Surrogate-model predictions

monoclinic HfO2 (P21/c), P on O's site next to Y on Hf's site; ML-estimated HSE06 hybrid DFT; binding energy (positive if they attract) (P_O(+1) + Y_Hf(-1) → P_O–Y_Hf(0)): 0.46 eV
2H-MoS2 (P63/mmc), Zr on Mo's site next to interstitial C; ML-predicted HSE06 hybrid DFT; binding energy (positive if they attract) (Fermi level at the valence band's top): 2.11 eV
magnesium oxide (Fm-3m, cubic), La replacing Mg complexed with a N interstitial defect (La_Mg–N_i); ML-estimated HSE06 hybrid DFT (remark: shallow levels aren't counted); transition level below conduction band (+3/+2): 6 eV
α-tin monoxide (P4/nmm, tetragonal), C interstitial defect complexed with a Na interstitial defect (C_i–Na_i); ML-estimated HSE06 hybrid DFT; binding energy (positive if they attract) (C_i(+2) + Na_i(+1) → C_i–Na_i(+3)): -0.15 eV